Neural-network predictions for real and hypothetical materials (not first-principles results).

Formula & Symmetry & System & Method & Remark & Result \\
\hline
BaY5Sc8 & I-4 & - & ML-r²SCAN+rVV10 & - & maximum plasma frequency 1.5 eV \\
Li3Gd(CO3)3 & Ama2 & at 300 K & ML-r2SCAN meta-GGA & - & κ_lat (grain size 100 nm) 1.6 W m-1 K-1 \\
Bi3Ti3O11 & Pn-3 & - & ML-r2SCAN meta-GGA & - & E_coh 5.4 eV atom⁻¹ \\
Li3Ho9Si2GeSe21 & P63 & - & ML-r²SCAN + spin-orbit coupling & 4f levels left out & bandgap (r2SCAN, SOC included) 1.8 eV \\
Ti2Hg3Br10 & Pbca & - & ML-r²SCAN shifted to the HSE06 gap + spin-orbit coupling & - & Abbe value 8 \\
CaScInS4 & Imma & - & ML-r²SCAN shifted to the HSE06 gap & - & Δn(589 nm) 0.08 \\
RhCdSe2I & C2/m & - & ML-r²SCAN+rVV10 & - & lattice vibrational free energy at 298 K -41 meV per atom \\
Li3Mn9CrRh2O24 & C2/c & - & ML-r²SCAN+U & - & transverse sound velocity 3.7 km s⁻¹ \\
AgNbB2O6 & P2_1 & - & ML-HSE06 hybrid DFT & - & estimated energy gap including spin-orbit interaction 3.9 eV \\
Mg4Nb2AlGaSe6O6 & R3 & - & ML-r²SCAN+U and HSE06 & - & maximum longitudinal piezoelectric strain coefficient 8 pC/N \\
CaSc2O2 & P-3m1 & - & ML-r2SCAN meta-GGA & - & calculated density 3.0 g cm⁻³ \\
La4ErTi3Fe3O17 & R32 & - & ML-HSE06 hybrid DFT & - & optical polarizability 50 Å³ per formula unit \\